{"compound": "CaCdBi4S8", "space_group": "I4/m", "method": "ML-r2SCAN meta-GGA", "remark": "without LO-TO splitting", "top zone-centre optical mode [1/cm]": 293}
{"compound": "Co3Ge2Sb", "space_group": "R-3c", "method": "ML-r2SCAN meta-GGA", "remark": "without LO-TO splitting", "top zone-centre optical mode [1/cm]": 319}
{"compound": "Ga2Te(AsTe4)", "space_group": "C2/c", "method": "ML-r²SCAN+U", "remark": "without LO-TO splitting", "top zone-centre optical mode [1/cm]": 242}
{"compound": "NaCaIrH6", "space_group": "F-43m", "method": "ML-r2SCAN meta-GGA", "remark": "without LO-TO splitting", "top zone-centre optical mode [1/cm]": 2043}
{"compound": "Sr7YTh7Al4N19", "space_group": "R-3m", "method": "ML-B3LYP", "remark": "without LO-TO splitting", "top zone-centre optical mode [1/cm]": 763}
{"compound": "BaSi2GeO6", "space_group": "R3", "method": "ML-r2SCAN meta-GGA", "remark": "without LO-TO splitting", "top zone-centre optical mode [1/cm]": 1029}
{"compound": "sodium hexafluoroplatinate(IV)", "space_group": "P321", "method": "ML-r2SCAN meta-GGA", "remark": "without LO-TO splitting", "top zone-centre optical mode [1/cm]": 599}
{"compound": "SrCuAs", "space_group": "P63/mmc", "method": "ML-r2SCAN meta-GGA", "remark": "without LO-TO splitting", "top zone-centre optical mode [1/cm]": 198}